These calculated values have been blurred a little, so none is exact

Compound	Space group	Case	Method	Remark	Result
HfO2	Pca21	Mg on Hf's site next to a vacancy of O	approximate HSE06	-	thermodynamic charge transition level (0/-1) from the valence band 4.26 eV
β-Si3N4	-	Hf_Si substitutional defect paired with Mg substituting for Si at nearest-neighbour distance	approximate HSE06	-	fixed-charge binding energy for Hf_Si(0) + Mg_Si(-2) → Hf_Si–Mg_Si(-2) -0.12 eV
zinc-blende GaAs	F-43m	complex of substitutional Ga on the As sublattice and N replacing an As atom	approximate HSE06	-	neutral binding energy 0.37 eV
hexagonal La2O3	-	Hf on the La sublattice with Si on the La sublattice as its nearest neighbour	approximate HSE06	the host may rearrange around Hf_La–Si_La(+4)	transition level above valence band (+4/+2) 0.02 eV